At the ML-r2SCAN+U level, AgV2(S2O7)2 [P-1] shows an incompressibility of 48.5 GPa.

At the ML-r2SCAN+rVV10 level, Pd(001) on Ti-terminated TiB2(0001) (remark: this method failed a lab check) shows a work of separation W_sep of 5.81 J m⁻².

At the ML-r2SCAN with HSE06's shift level, non-crystalline tungsten tin germanium oxide (Sn/(W+Sn+Ge) = 0.39, Ge/(W+Sn+Ge) = 0.09) (remark: a learned potential made the glass; this method failed a lab check) shows an estimated Tauc band gap of 3.95 eV.

At the ML-r2SCAN+rVV10 with HSE06 band edges level, TaN(11-20) (P-62m)/SrSe(100) (remark: this method failed a lab check) shows a Schottky barrier Φn of 2.58 eV.

At the ML-HSE level, Sc2GeTe4 [I-4] shows an estimated band gap of 0.84 eV.

At the ML-r2SCAN+rVV10 with HSE06 band edges level, Hf(10-10)/BaMg2As2(10-11) (remark: this method failed a lab check) shows a Schottky barrier Φn of 0.16 eV.

According to ML-r2SCAN with HSE06 band edges, C substituting for P (C_P) in ZnPrPO [P4/nmm] (in the growth that favours it most) (remark: further charges may be stable) has a defect formation energy at mid-gap of 2.59 eV.

At the ML-r²SCAN level, a neutral O vacancy (V_O) in IrHfSmSrO6 [Pc] (O-rich) shows a formation energy of 4.53 eV.

At the ML-r2SCAN+rVV10 level, the (1 1 -1) FeInMg6Sb6 surface [C2] shows a specific surface energy of 0.59 J m⁻².

At the ML-r²SCAN level, non-crystalline Zr–As–P–Se (40 at.% Zr, 22 at.% As, 19 at.% P and 19 at.% Se) (remark: a learned potential made the glass) shows a zero-frequency dielectric constant of 20.8.

According to an ML model of a dielectric-dependent hybrid + SOC, the LaAlxIn1−xO3 (x = 0.25)/NaNbO3 interface on LaAl0.75Lu0.25O3(001) (remark: this method failed a lab check) has a band offset CBM(NaNbO3) − CBM(LaAl0.25In0.75O3) of -2.33 eV.

At the ML model of a dielectric-dependent hybrid + SOC level, the NaTaO3/NaSbO3 interface on BiScO3(001) (remark: this method failed a lab check) shows a band offset CBM(NaSbO3) − CBM(NaTaO3) of -1.68 eV.